At the ML-r2SCAN+rVV10 level, Mn2Te3 in Cc shows an estimated electronic band gap of 0.00 eV. At the ML-r2SCAN+rVV10 with HSE06 band edges level, a cubic BaS(100)/cubic ScN(100) junction shows a VBO (film relative to the substrate) of -1.32 eV. At the ML-r2SCAN+rVV10 with HSE06 band edges level, 4H SiC(0001)A on P63mc PbI2(0001) [4H polytype] shows a VBO (film relative to the substrate) of 0.19 eV. According to ML-r2SCAN+rVV10, amorphous Sb33Ag67 (remark: a learned potential made the glass) has an elastic modulus (E) of 46.3 GPa.